Estimates, from a fitted model

Columns: ML-estimated band-gap energy [electron volts]; ML-estimated formation enthalpy [eV/atom]; ML-estimated heat conductivity [W/(m K)]; ML-estimated atomic volume [Å³]; ML-estimated bulk modulus K [GPa]
CoH8Ta4O7, 1.93 -1.40 3.50 8.91 99
Cmce Na2ZrF2(SeO3)2, 4.70 -2.18 1.32 14.31 40.3
P63/mmc Sr0.97Eu0.03Al12O19, 7.46 -3.49 7.8 9.32 206
K4BaSi3O9, 5.77 -2.87 1.32 16.25 53
barium aluminum niobate (Ba2AlNbO6), 3.85 -3.32 3.94 12.74 163
ZnMnGe1.8Si0.2O6, 3.55 -2.04 3.09 11.83 116
BaTl2SnS4, 2.20 -0.96 0.62 28.1 25.2
InCl3, 5.10 -1.40 1.69 26.5 13.4
Nd3SiAgSe7, 2.06 -1.55 0.73 24.4 60
Li2Ga2SiS6, 4.07 -1.13 2.55 20.4 38.4
Sr2ScPO6, 4.91 -3.39 4.55 11.66 168
P63 Tb6Mg(GeTe7)2, 0.81 -1.17 0.66 30.0 43.9
ZnS0.25Se0.75, 2.78 -0.91 6.8 22.0 68
Pnma La2TiS5, 1.43 -2.11 1.27 21.5 73
Pmn21 Cs5Se5Br, 2.13 -1.28 0.425 41.5 13.6
P4/mmm CaMg0.8Zn0.2F4, 10.36 -3.93 3.02 12.49 76
Ca0.6Sr0.4GeF6, 8.51 -3.33 2.07 13.93 24.2
Na0.6Cs0.4GaSe2, 2.74 -1.07 0.96 28.7 23.8
In1.9Cu0.29Se2.71, 1.18 -0.59 1.87 27.4 36.5
Rb2NaVCl6, 2.60 -2.00 1.00 26.3 21.6
Mg3GaF9, 10.32 -3.60 7.1 11.11 95
Si0.95Ge0.05As, 1.45 -0.18 14.3 22.6 34.1
LiErSe2, 2.83 -1.91 2.33 22.9 45.1
O3H3Br0.99I0.01, 4.33 -0.37 1.16 11.46 16.2
KBeAs, 1.64 -0.50 10.8 22.8 38.1
Cs0.2K0.8I, 5.71 -1.71 1.34 46.6 11.6
FeO6RbTe2, 2.56 -1.47 1.59 16.27 41.5
TiAg0.1Tl0.9S2, 0.89 -1.14 1.46 21.4 45.5
Al0.98Rh1.02O3, 2.43 -2.15 12.8 9.35 242
Ge0.22Pb0.78Se, 0.32 -0.44 0.81 27.8 46.2
Rb2Sn2Hg3S7.7Te0.3, 2.34 -0.64 0.415 28.3 22.0
CdS0.95O0.05, 2.34 -0.78 7.1 24.5 62